# Properties predicted by machine learning for known or invented materials

We ran ML-DFT-r2SCAN on Pd2Th2Sb (space group P4/mbm, no. 127) (remark: without LO-TO splitting) and found that its highest-frequency Γ mode without LO–TO splitting is 154 cm-1.

When amorphous 51.2BaO-22Bi2O3-26.8HfO2 (mol%) is calculated with ML-r2SCAN+rVV10 (remark: a learned potential made the glass), the material density is 7.04 g/cm3.

We ran ML-DFT-r2SCAN on Co12Ga3Al6Ta10Y3 (space group P4mm, no. 99) and found that its intrinsic resistivity at 300 K is 72 μΩ cm.

We ran ML-DFT-r2SCAN on Al2Dy4Ca4Si (space group P2/m, no. 10) (remark: 4f levels left out) and found that its estimated energy band gap is 0.00 eV.

When an Au3Cu contact on ZnS(001) is calculated with ML-r2SCAN with HSE06 band edges (remark: this method failed a lab check), the electron Schottky barrier is 1.72 eV.

We ran ML-DFT-r2SCAN on Zn2BaO3 (space group R3m, no. 160) (temperature: 300) and found that its r2SCAN-BTE orientationally averaged lattice thermal conductivity at 300 K in the isotopically pure limit is 3.7 W/m-K.

When a PtBi contact on GaAs(001) is calculated with ML-DFT-r2SCAN, the interface energy per unit area is 0.62 J m⁻².

We ran ML-DFT-r2SCAN on LiZrAsWO8 (space group P-1) and found that its ε_s is 18.0.

We ran ML-DFT-r2SCAN on amorphous 44.8Ga2O3-25Al2O3-27.6WO3-2.6P2O5 (mol%) (remark: a learned potential made the glass) and found that its static dielectric constant is 9.4.

When Ga58Ta42 metallic glass is calculated with ML-r2SCAN+rVV10 (remark: a learned potential made the glass), the ΔE_form is -0.04 eV per atom.

We ran ML-DFT-r2SCAN on Co15Pt2Ag15O32 (space group P2/m, no. 10) and found that its estimated energy band gap is 0.55 eV.

When Rb3AgTe2O8 (space group P-1, no. 2) is calculated with ML-DFT-r2SCAN, the electron effective mass m* is 0.57 m_e.

We ran ML-r2SCAN+rVV10 on SnNi3S4 (space group C2/m, no. 12) and found that its enthalpy of formation is -0.42 eV per atom.

We ran ML-DFT-r2SCAN on a single Zn ↔ Pd site swap in Pd2Zn (space group R-3m, no. 166) (charge: 0) and found that its site-exchange energy for two neighboring atoms is 0.76 eV.

We ran ML-DFT-HSE06 on ScSbO2Se (space group Cmcm, no. 63) and found that its estimated energy band gap is 2.22 eV.

When V2ZrCaO8 (space group I-4, no. 82) is calculated with ML-DFT-r2SCAN, the bulk modulus B_0 is 154 GPa.